Crystal; Method; Remark; Elastic modulus [GPa]
amorphous Al48Ca46Mo6 oxide; ML-r²SCAN+rVV10; a learned potential made the glass; 89
amorphous Ca43Mg7O50; ML-r²SCAN+rVV10; a learned potential made the glass; 73
amorphous GaTiSe (atomic ratio Ga:Ti:Se = 38:9:53); ML-r²SCAN+rVV10; a learned potential made the glass; 44.1
amorphous In23.2Y16.8O60; ML-r²SCAN+rVV10; a learned potential made the glass; 108
amorphous Pd60Ge16Nb16Zr8 oxide; ML-r²SCAN+rVV10; a learned potential made the glass; 74
amorphous Sn28.6Zn4.5Hf1.7O65.2; ML-r²SCAN+rVV10; a learned potential made the glass; 127
amorphous Mg20Se31Ta41Si8; ML-r²SCAN+rVV10; a learned potential made the glass; 86
amorphous Y20.2Ti16.5O63.3; ML-r²SCAN+rVV10; a learned potential made the glass; 119